# Machine-learning estimates for materials that may not exist

Q: What does ML-r²SCAN give for a (11-20)-oriented surface of CuSc3Si2Y3 (P-62m)?
A: The surface energy is 1.24 J/m2.

Q: What does ML-r²SCAN give for the Nb3Ir/GaAs(001) interface?
A: The interface energy is 0.92 J/m².

Task: estimate the ML-r²SCAN result for Ag4AuSi7 (P-1).
Answer: predicted band gap 0.00 eV

Q: What does ML-r²SCAN with HSE06 band edges give for C on O's site in Ca12H4Si3O16 (P-4) (remark: further charges may be stable)?
A: The transition level above valence band (0/-1) is 2.53 eV.

Q: What does ML-r²SCAN give for a (001)-oriented surface of Cr3N2O4Ta3 (I4/mmm)?
A: The surface energy is 1.02 J/m2.

Q: What does ML-HSE give for Ca3YV4O12 (Pm)?
A: The predicted band gap is 1.40 eV.

Q: What does ML-r²SCAN+rVV10 give for hexagonal MoTe2(0001) on top of Cu2O(110) (remark: this method failed a lab check)?
A: The work of separation is 0.77 J/m².

Task: estimate the ML-r²SCAN+rVV10 with HSE06 band edges result for InGaO3(10-12) grown on CdTe(110).
Answer: valence offset (film less substrate) -2.88 eV

Task: estimate the ML-r²SCAN+rVV10 result for amorphous Ti58Nb42 oxide (remark: a learned potential made the glass).
Answer: formation energy -3.09 eV/atom

Q: What does ML-r²SCAN+U give for AsO4Ti (Cm)?
A: The hole mass is 3.13 m_e.

Task: estimate the ML-r²SCAN result for amorphous silicon yttrium oxynitride (Si0.67Y0.33O0.917N0.612) (remark: a learned potential made the glass).
Answer: predicted gap with tail states 3.52 eV

Q: What does ML-r²SCAN with HSE06 band edges give for Cl on O's site in Cu(OH)Br (P41212) (in the growth that favours it most) (remark: further charges may be stable)?
A: The formation energy with Fermi level in mid gap is 1.98 eV.

Task: estimate the ML-r²SCAN+rVV10 result for WN(10-10) on top of GeSb2Te4(0001) (remark: this method failed a lab check).
Answer: work of separation 0.40 J/m²

Q: What does ML-r²SCAN+rVV10 give for GeSeSnTe (P-1)?
A: The mean electron mass is 0.253 m_e.

Q: What does ML-r²SCAN+rVV10 with HSE06 band edges give for the point defect Te(Hg) in HgTe8Zn7 (F-43m) (remark: further charges may be stable)?
A: The transition level above valence band (+1/0) is 0.39 eV.

Task: estimate the ML-r²SCAN+rVV10 result for MgTe(10-10) on top of InP(100) (remark: this method failed a lab check).
Answer: work of separation 0.88 J/m²